Approximate values from a learned model for materials that may not exist.

compound  space group  case  method  four-phonon share of heat-carrying phonon scattering in per cent
KLiThF$_{6}$  P$\bar{3}$, trigonal  evaluated at temperature T = 300 K  ML-r2SCAN  11.8
AcMgTl$_{5}$S$_{5}$  P2$_{1}$/m, monoclinic  evaluated at temperature T = 300 K  ML-r²SCAN+rVV10  18.4
Sc$_{6}$IrO$_{12}$  R$\bar{3}$, rhombohedral  evaluated at temperature T = 300 K  ML-r2SCAN  8.0
CsRbIn2Si2O8  Cm  at 300 K  ML-r2SCAN  26.1
Ca2TiS4  P21/m  at 300 K  ML-r²SCAN+rVV10  14.1
SrAgScSe$_{3}$  Cmcm, orthorhombic  evaluated at temperature T = 300 K  ML-r²SCAN+rVV10  15.3
RbMnZn$_{7}$Pb$_{7}$S$_{7}$O$_{11}$  C2/c, monoclinic  evaluated at temperature T = 300 K  ML-r2SCAN  16.2
MnNiTeHO$_{6}$  P1, triclinic  evaluated at temperature T = 300 K  ML-r²SCAN+U  5.40
tetragonal AlCe2CuSe4  I-42m, No. 121  at 300 K  ML-r2SCAN  14.0
RbNaLu2O4  P63/mmc  at 300 K  ML-r2SCAN  9.0
Cs$_{2}$Zr(IO$_{3}$)$_{6}$  R$\bar{3}$, rhombohedral  evaluated at temperature T = 300 K  ML-r2SCAN  12.7
Sr$_{2}$AlO$_{3}$F  P4/nmm, tetragonal  evaluated at temperature T = 300 K  ML-r²SCAN+U  7.7
tin monosulfide  Pnma, orthorhombic  evaluated at temperature T = 300 K  ML-r²SCAN+rVV10  11.7
Mn$_{3}$MoO$_{6}$  R$\bar{3}$, rhombohedral  evaluated at temperature T = 300 K  ML-r²SCAN+U  12.9
BaSrFeSbO$_{5}$  C2/c, monoclinic  evaluated at temperature T = 300 K  ML-r²SCAN+U  10.9
Li$_{7}$UO$_{6}$  R3, rhombohedral  evaluated at temperature T = 300 K  ML-r²SCAN+U  7.0